These calculated values have been blurred a little, so none is exact.

The entry for As- or P-site S at the In0.5Ga0.5As-on-InP(001) interface (sheet concentration of 1.43×10¹⁴ atoms/cm²) records the approximate r2SCAN energy for P-site substitution in the second InP atomic layer with respect to the main interfacial site as 0.02 eV.
Approximate HSE06 migration barrier in all three dimensions for As diffusing interstitially in BeO (P6_3mc, no. 186, wurtzite, q=-1): 0.57 eV.
This section concerns As in Mo at 700 K, whose strongest segregation energy in approximate r2SCAN is -1.6 eV.
Method: approximate r2SCAN with HSE06 band edges; property: ΦBp; structure: Ti2Ga3 on Ge(111) (remark: this method failed its lab check); value: about -0.1 eV.
Evaluating the ΔΦBn for P_Si at the a-Ti0.33Si0.67/Si contact (plane 5, site 1, 4 Si neighbours, sample 1) with approximate r2SCAN (VASP, relaxed) gives -0.93 eV.
We report the approximate PBE0 (+1/0) CTL above the VBM for Na at an interstitial site next to a N atom occupying an O lattice site in α-quartz SiO2 (P3_221, no. 154) as about 3.1 eV.
At the approximate HSE06 level, the metastable (+4/+3) CTL below the CBM for N on O's site next to interstitial H in anatase TiO2 (I41/amd) is about 1.25 eV.
Q: What is the approximate HSE06 + SOC ΔΦBn for In_Si at the a-Mo0.33Si0.67/Si contact (plane 2, site 4, 4 Si neighbours, sample 2)? A: about 0.17 eV.
The approximate HSE06 result for the binding energy of the complex for Al_In[0] + Zn_In[-1] -> (Al_In-Zn_In)[-1] (energy cost of separating the pair) of a Zn atom occupying an In lattice site next to an Al atom occupying an In lattice site in cubic In2O3 is 0.16 eV.
Within the approximate r2SCAN approximation, the lowest energy found at a separation of 5.45 Å relative to the nearest-neighbor pair (charge state +2) for a P substitutional next to a Bi substitutional in Si takes the value about -0.18 eV.
